K₃Sc(BS₃)₂ [Pbcm, #57] was studied in ML-DFT (r2SCAN), where its electron Frohlich coupling equals 4.5.
Sr₆Ca₄Mg₃As₁₂ [Pnma, #62] was studied in ML-r2SCAN+rVV10 and r2SCAN, where its electron Frohlich coupling equals 0.92.
CaLi2HfS4 [I-42m] was studied in ML-DFT (r2SCAN), where its electron Frohlich coupling equals 2.36.
BaThTe₃ [Pnma, #62] was studied in ML-r2SCAN+rVV10 and r2SCAN, where its electron Frohlich coupling equals 1.45.
Within ML-DFT (r2SCAN), PrBi₂O₄Br [P4/mmm, #123] is found to have an electron Frohlich coupling of 1.46.
Zn₃Bi₄B₈O₂₁ [Pmn2₁, #31] was studied in ML-DFT (r2SCAN), where its electron Frohlich coupling equals 2.90.
Rb₂Hg₃S₄ [Ibam, #72] was studied in ML-r2SCAN+rVV10 and r2SCAN, where its electron Frohlich coupling equals 2.09.
Li₃SbS₄ [I4̄2m, #121] was studied in ML-r2SCAN+rVV10 and r2SCAN, where its electron Frohlich coupling equals 1.48.
Sr₃TeSeS [P4/nmm, #129] was studied in ML-r2SCAN+rVV10 and r2SCAN, where its electron Frohlich coupling equals 1.81.
LiBe₂Al₄Te₄Se₃ [R3, #146] was studied in ML-DFT (r2SCAN), where its electron Frohlich coupling equals 0.59.
Within ML-r2SCAN+rVV10 and r2SCAN, ZnTi2S2O6F6 [P1] is found to have an electron Frohlich coupling of 10.9.
MgBeSe2 [Pna21] was studied in ML-DFT (r2SCAN), where its electron Frohlich coupling equals 0.63.